# Predictions of a model fitted to DFT (not calculations)

Q: What does ML-r2SCAN give for trigonal ordered Li0.5Na0.5F3 [P312]?
A: The hole effective mass along the c axis is 6.1 m0.